Surrogate-model predictions

formula	functional	remark	result
PdSb2 (111) (Pa-3) covered by HoTl (111) (Pm-3m)	ML-r2SCAN+rVV10	-	work of interfacial separation 2.7 J m-2
Cmcm TiSi2(010) on Pm-3m NiAl(110)	ML-r2SCAN+rVV10	-	work of interfacial separation 3.1 J m-2
SnF4 (001) (I4/mmm) covered by ScPd3 (100) (Pm-3m)	ML-r2SCAN+rVV10	this method failed a lab check: work of separation	work of interfacial separation 2.3 J m-2
TaRu (101) (P4/mmm) covered by In (110) (I4/mmm)	ML-r2SCAN+rVV10	-	work of interfacial separation 2.4 J m-2
ZnAl2Se4 (100) (I-4) covered by LiH (100) (Fm-3m)	ML-r2SCAN+rVV10	-	work of interfacial separation 0.2 J m-2
Sc2C (0001) (P-3m1) covered by Gd2BiO2 (001) (I4/mmm)	ML-r2SCAN+rVV10	-	work of interfacial separation 2.7 J m-2
GaF3 (10-14) (R-3c) covered by Co2Si (001) (Pnma)	ML-r2SCAN+rVV10	this method failed a lab check: work of separation	work of interfacial separation 1.1 J m-2
Pd2B (010) (Pnnm) covered by Cr2AlC (10-10) (P6_3/mmc)	ML-r2SCAN+rVV10	-	work of interfacial separation 2.4 J m-2
SrCl2 (111) (Fm-3m) covered by LaCu2 (0001) (P6/mmm)	ML-r2SCAN+rVV10	this method failed a lab check: work of separation	work of interfacial separation 0.4 J m-2
FeNi (101) (P4/mmm) covered by YbIn (100) (Pm-3m)	ML-r2SCAN+rVV10	-	work of interfacial separation 2.6 J m-2
LaZn (110) (Pm-3m) covered by TbZn (110) (Pm-3m)	ML-r2SCAN+rVV10	-	work of interfacial separation 2 J m-2
Ar (111) (Fm-3m) covered by Si (111) (Fd-3m)	ML-r2SCAN+rVV10	-	work of interfacial separation 0.2 J m-2
Nb-terminated NbB2 (0001) with a Ca (001) overlayer	ML-r2SCAN+rVV10	this method has passed no lab check, and failed one on pairs that react	work of separation (WoS) 2 J m-2
YMg (110) (Pm-3m) covered by Mo (110) (Im-3m)	ML-r2SCAN+rVV10	-	work of interfacial separation 3.1 J m-2
As2S3 (010) (P2_1/c) covered by YSi (010) (Cmcm)	ML-r2SCAN+rVV10	this method failed a lab check: work of separation	work of interfacial separation 1.7 J m-2
SrS (100) (Fm-3m) covered by Pt2B (10-10) (P6_3/mmc)	ML-r2SCAN+rVV10	this method failed a lab check: work of separation	work of interfacial separation 1.1 J m-2
V3B2 (110) (P4/mbm) covered by Na (110) (Im-3m)	ML-r2SCAN+rVV10	-	work of interfacial separation 1.7 J m-2
RuSe2 (100) (Pa-3) covered by YNi2 (111) (Fd-3m)	ML-r2SCAN+rVV10	this method failed a lab check: work of separation	work of interfacial separation 2.7 J m-2
CaH2 (100) (Pnma) covered by PtSn2 (110) (Fm-3m)	ML-r2SCAN+rVV10	this method failed a lab check: work of separation	work of interfacial separation 0.9 J m-2
KZnF3 (100) (Pm-3m) covered by Cu2HgGeS4 (001) (I-42m)	ML-r2SCAN+rVV10	-	work of interfacial separation 0.5 J m-2
Ti2GaN (0001) (P6_3/mmc) covered by Pt3Ge (101) (I4/mcm)	ML-r2SCAN+rVV10	-	work of interfacial separation 5.2 J m-2
Rh2P (111) (Fm-3m) covered by YCu5 (0001) (P6/mmm)	ML-r2SCAN+rVV10	-	work of interfacial separation 3 J m-2
Im-3m V(100) on P-3m1 CaO2H2(0001)	ML-r2SCAN+rVV10	this method failed a lab check: work of separation	work of interfacial separation 2.9 J m-2
TaNi2 (001) (I4/mmm) covered by Gd2BiO2 (001) (I4/mmm)	ML-r2SCAN+rVV10	-	work of interfacial separation 2.7 J m-2